These calculated values have been blurred a little, so none is exact.

Checked the approximate DFT-HSE06 migration energy in the (0 0 1) plane for interstitial Ge (Ge_i) diffusion in 4H-silicon carbide (P63mc, No. 186, q=+2) and got about 2.29 eV.
For interstitial Au (Au_i) diffusion in polar orthorhombic hafnium oxide (Pca21, No. 29, q=+3), we find the approximate DFT-r2SCAN [0 0 1] migration barrier to be 1.78 eV.
Modelling vacancy-assisted diffusion of substitutional N on Se sites in zinc selenide (q=-1) with approximate DFT-r2SCAN, one finds that the barrier to long-range migration in three dimensions is 2.79 eV.
This section concerns interstitial In (In_i) diffusion in monoclinic hafnium oxide (P21/c, No. 14, q=+1), whose migration energy in the (1 0 0) plane in approximate DFT-r2SCAN is about 2.12 eV.
Going by approximate DFT-r2SCAN, the migration energy in the (0 0 1) plane for interstitial C (C_i) diffusion in rhombohedral yttrium oxyfluoride (R-3m, No. 166, q=+4) (remark: In r2SCAN a form with the displaced host atom further from the guest, or the host further rearranged, lies up to 0.2 eV below the lowest compact form; In r2SCAN the search met a form with two or more host atoms on other elements' sites, 1.8 eV under the path's top) should be 1.35 eV.
What does approximate DFT-r2SCAN give for the barrier to long-range migration in three dimensions of interstitial N (N_i) diffusion in zinc telluride (q=0, unpaired electrons: 1) (remark: The search reached its limit of time before it had tried every likely hop, so a lower path is likelier than usual)? 0.39 eV.
Entry for Au migration by the interstitial mechanism in InGaZnO4 (P2/m, ordered crystalline, charge +1) (remark: r2SCAN's barrier changed by +0.31 eV from the smaller supercell to the larger, so it may not be converged in the cell's size): approximate DFT-HSE06 [0 1 0] migration barrier = 0.6 eV.
According to approximate DFT-r2SCAN, the migration energy in the (0 1 0) plane for He migration by the interstitial mechanism in HfZrO4 (Pc, ordered ferroelectric, charge 0) equals 1.82 eV.
Within approximate DFT-HSE06, the migration energy in the (0 0 1) plane for interstitial P (P_i) diffusion in zinc oxide (q=+3) (remark: In r2SCAN a form with the displaced host atom further from the guest, or the host further rearranged, lies up to 0.3 eV below the lowest compact form; At the lowest form or the saddle a carrier is only weakly bound, and spreads over much of the supercell) comes to 0.94 eV.
